# Approximate values from a learned model for possibly hypothetical materials (not simulated directly)

Task: estimate the ML-r2SCAN meta-GGA result for MgZn2S3 [Imm2] (temperature: 300).
Answer: mean lattice thermal conductivity with one isotope of each element at 300 K by the Boltzmann equation in r2SCAN 18.9 W/(m K)